Approximate values: calculated results with some random noise added.

Result for β-Al0.5Ga1.5O3/β-Al0.75In0.5Ga0.75O3 on β-Ga2O3(010) (remark: this method failed a lab check: barrier for holes), approximate dielectric-dependent hybrid with spin–orbit coupling level, valence band offset of β-Al<sub>0.5</sub>Ga<sub>1.5</sub>O<sub>3</sub> with respect to β-Al<sub>0.75</sub>In<sub>0.5</sub>Ga<sub>0.75</sub>O<sub>3</sub>: about 0.14 eV.
Approximate HSE06 with spin–orbit coupling puts the valence band offset of InAs with respect to InAs<sub>0.0625</sub>P<sub>0.9375</sub> for InAs/InAs0.0625P0.9375 on InAs(001) at 0.42 eV.
The predicted valence band offset of GaAs<sub>0.625</sub>Sb<sub>0.375</sub> with respect to GaP<sub>0.25</sub>Sb<sub>0.75</sub> for GaAs0.625Sb0.375/GaP0.25Sb0.75 on InP(001), using approximate HSE06 with spin–orbit coupling, is -0.03 eV.
The approximate dielectric-dependent hybrid with spin–orbit coupling result for the valence band offset of β-AlGaO<sub>3</sub> with respect to β-Al<sub>0.75</sub>In<sub>0.25</sub>GaO<sub>3</sub> of the β-AlGaO<sub>3</sub>/β-Al<sub>x</sub>In<sub>1−x</sub>GaO<sub>3</sub> (x = 0.75) heterojunction, pseudomorphic on β-AlGaO<sub>3</sub>(001) (remark: this method failed a lab check: barrier for holes) is about -0.2 eV.
Question: For the GaAs<sub>1−x</sub>P<sub>x</sub> (x = 0.0625)/In<sub>x</sub>Al<sub>1−x</sub>As (x = 0.0625) heterojunction, pseudomorphic on GaAs(001), what is the valence band offset of GaAs<sub>0.9375</sub>P<sub>0.0625</sub> with respect to In<sub>0.0625</sub>Al<sub>0.9375</sub>As in approximate HSE06 with spin–orbit coupling? Answer: about 0.53 eV.
For a system consisting of SrSn0.75Ti0.25O3/PbTiO3 on SrSn0.75Ti0.25O3(001), the approximate dielectric-dependent hybrid with spin–orbit coupling valence band offset of SrSn<sub>0.75</sub>Ti<sub>0.25</sub>O<sub>3</sub> with respect to PbTiO<sub>3</sub> is -1.52 eV.
For the β-(Al<sub>x</sub>Ga<sub>1−x</sub>)<sub>2</sub>O<sub>3</sub> (x = 0.375)/β-Al<sub>0.25</sub>In<sub>0.25</sub>Ga<sub>1.5</sub>O<sub>3</sub> heterojunction, pseudomorphic on β-Al<sub>0.5</sub>Ga<sub>1.5</sub>O<sub>3</sub>(001) (remark: this method failed a lab check: barrier for holes), the approximate dielectric-dependent hybrid with spin–orbit coupling valence band offset of β-Al<sub>0.75</sub>Ga<sub>1.25</sub>O<sub>3</sub> with respect to β-Al<sub>0.25</sub>In<sub>0.25</sub>Ga<sub>1.5</sub>O<sub>3</sub> is 0.15 eV.
Next is the Si<sub>1−x</sub>Ge<sub>x</sub> (x = 0.96875)/Si<sub>1−x</sub>Ge<sub>x</sub> (x = 0.6875) heterojunction, pseudomorphic on Ge(001), where approximate HSE06 with spin–orbit coupling puts the valence band offset of Si<sub>0.03125</sub>Ge<sub>0.96875</sub> with respect to Si<sub>0.3125</sub>Ge<sub>0.6875</sub> at 0.29 eV.
Method: approximate HSE06 with spin–orbit coupling; property: valence band offset of Zn<sub>0.8125</sub>Mg<sub>0.1875</sub>Se with respect to Cd<sub>0.25</sub>Mg<sub>0.75</sub>S; structure: the Zn<sub>x</sub>Mg<sub>1−x</sub>Se (x = 0.8125)/Cd<sub>x</sub>Mg<sub>1−x</sub>S (x = 0.25) heterojunction, pseudomorphic on InP(001); value: 0.9 eV.
